Estimated by a model fitted to DFT

We ran ML-estimated r2SCAN+rVV10 on Co(0001) on B-terminated AlB$_2$(0001) (remark: this method has passed no lab check, and failed one on pairs that react) and found that its work of separation is 4.15 J m-2.
We ran ML-estimated r2SCAN+rVV10 on PtTe(0001) (R$\bar{3}$m) grown on AuSn(0001) (P6$_3$/mmc) and found that its work of separation is 1.06 J m-2.
When Ta(110) (Im$\bar{3}$m) grown on TeO$_3$(01$\bar{1}$2) (R$\bar{3}$c) is calculated with ML-estimated r2SCAN+rVV10 (remark: this method failed a lab check: work of separation), the work of separation is 8.51 J m-2.
When NbPd$_3$(001) (I4/mmm) grown on YSi(111) (Cmcm) is calculated with ML-estimated r2SCAN+rVV10, the work of separation is 3.36 J m-2.
When Tb(10$\bar{1}$0) (P6$_3$/mmc) grown on WC(10$\bar{1}$0) (P$\bar{6}$m2) is calculated with ML-estimated r2SCAN+rVV10, the work of separation is 4.26 J m-2.
When Li$_3$TaO$_4$(001) (C2/c) grown on BaHCl(001) (P4/nmm) is calculated with ML-estimated r2SCAN+rVV10, the work of separation is 0.53 J m-2.
When TaMoN(001) (P4/nmm) grown on LiAlSi(100) (F$\bar{4}$3m) is calculated with ML-estimated r2SCAN+rVV10 (remark: this method failed a lab check: work of separation), the work of separation is 1.66 J m-2.
We ran ML-estimated r2SCAN+rVV10 on Ti$_2$GaN(10$\bar{1}$0) (P6$_3$/mmc) grown on RuO$_2$(100) (P4$_2$/mnm) and found that its work of separation is 2.85 J m-2.
When Bi$_2$Te$_2$S(0001) (R$\bar{3}$m) grown on BaMg$_2$Sb$_2$(0001) (P$\bar{3}$m1) is calculated with ML-estimated r2SCAN+rVV10, the work of separation is 0.38 J m-2.
When Ni(001) on RhSi(001) is calculated with ML-estimated r2SCAN+rVV10 (remark: this method has passed no lab check, and failed one on pairs that react), the work of separation is 3.79 J m-2.
We ran ML-estimated r2SCAN+rVV10 on RbTmO$_2$(10$\bar{1}$1) (R$\bar{3}$m) grown on SrMoO$_4$(101) (I4$_1$/a) and found that its work of separation is 0.71 J m-2.
When Ni$_2$B(101) (I4/mcm) grown on Hf$_3$Ge$_2$(111) (P4/mbm) is calculated with ML-estimated r2SCAN+rVV10, the work of separation is 4.31 J m-2.
We ran ML-estimated r2SCAN+rVV10 on Cmcm TaB(001) on Pnma PtSi(100) and found that its work of separation is 3.94 J m-2.
When ThO$_2$(110) (Fm$\bar{3}$m) grown on NiO(100) (Fm$\bar{3}$m) is calculated with ML-estimated r2SCAN+rVV10, the work of separation is 1.14 J m-2.
We ran ML-estimated r2SCAN+rVV10 on Nb$_3$Sn(100) (Pm$\bar{3}$n) grown on AgInO$_2$(01$\bar{1}$2) (R$\bar{3}$m) (remark: this method failed a lab check: work of separation) and found that its work of separation is 2.93 J m-2.
When Ag(110) (Fm$\bar{3}$m) grown on Ni$_3$S$_2$(01$\bar{1}$2) (R32) is calculated with ML-estimated r2SCAN+rVV10, the work of separation is 2.36 J m-2.
When P63/mmc Hf(10-11) on F-43m InP(110) is calculated with ML-estimated r2SCAN+rVV10 (remark: this method failed a lab check: work of separation), the work of separation is 2.67 J m-2.
We ran ML-estimated r2SCAN+rVV10 on Fd-3m LaRu2(111) on P63/mmc Nb2AlC(0001) and found that its work of separation is 3.29 J m-2.
We ran ML-estimated r2SCAN+rVV10 on F-43m CdS(110) on P4mm PbTiO3(210) and found that its work of separation is 0.71 J m-2.
When Ba$_2$OTe(001) (P4/nmm) grown on BaHCl(001) (P4/nmm) is calculated with ML-estimated r2SCAN+rVV10, the work of separation is 0.18 J m-2.
We ran ML-estimated r2SCAN+rVV10 on Th(111) (Fm$\bar{3}$m) grown on Nb$_2$Se(100) (C2/m) and found that its work of separation is 2.31 J m-2.
We ran ML-estimated r2SCAN+rVV10 on TaN(100) (Fm$\bar{3}$m) grown on CsICl$_2$(01$\bar{1}$2) (R$\bar{3}$m) (remark: this method failed a lab check: work of separation) and found that its work of separation is 1.4 J m-2.
We ran ML-estimated r2SCAN+rVV10 on Pm-3m HoTl(110) on I4/mcm Mo2B(211) and found that its work of separation is 3.06 J m-2.
When Tb(10$\bar{1}$0) (P6$_3$/mmc) grown on SrAg$_5$(10$\bar{1}$0) (P6/mmm) is calculated with ML-estimated r2SCAN+rVV10, the work of separation is 2.25 J m-2.
We ran ML-estimated r2SCAN+rVV10 on Zr$_3$Te(100) (I$\bar{4}$) grown on TiAl$_3$(001) (I4/mmm) and found that its work of separation is 2.66 J m-2.
We ran ML-estimated r2SCAN+rVV10 on Zr$_3$Te(110) (I$\bar{4}$) grown on Pt(100) (Fm$\bar{3}$m) and found that its work of separation is 6.19 J m-2.
We ran ML-estimated r2SCAN+rVV10 on HoMg(110) (Pm$\bar{3}$m) grown on GaGeTe(0001) (R$\bar{3}$m) (remark: this method failed a lab check: work of separation) and found that its work of separation is 1.11 J m-2.
We ran ML-estimated r2SCAN+rVV10 on Pd$_2$Ge(10$\bar{1}$0) (P$\bar{6}$2m) grown on TiRe(100) (Pm$\bar{3}$m) and found that its work of separation is 4.29 J m-2.
We ran ML-estimated r2SCAN+rVV10 on BaMoO$_3$(100) (Pm$\bar{3}$m) grown on CrO$_2$(100) (P4$_2$/mnm) and found that its work of separation is 2 J m-2.
We ran ML-estimated r2SCAN+rVV10 on Nb$_3$S$_4$(10$\bar{1}$0) (P6$_3$/m) grown on BaF$_2$(110) (Fm$\bar{3}$m) (remark: this method failed a lab check: work of separation) and found that its work of separation is 0.88 J m-2.
When Pt$_3$Sn(111) on LiTaO$_3$(11$\bar{2}$0) is calculated with ML-estimated r2SCAN+rVV10 (remark: this method failed a lab check: a work of adhesion's change between two substrates), the work of separation is 1.1 J m-2.
When SrSn(111) (Cmcm) grown on W$_2$C(101) (Pbcn) is calculated with ML-estimated r2SCAN+rVV10, the work of separation is 2.63 J m-2.